{"formula": "Rb2Te6S11", "sg": "P-62m", "xc": "ML-r2SCAN and r2SCAN+rVV10", "ε∞": 7.62}
{"formula": "Mn2O", "sg": "P42/mmc", "xc": "ML-DFT (r2SCAN)", "formation energy per atom [eV atom⁻¹]": -1.20}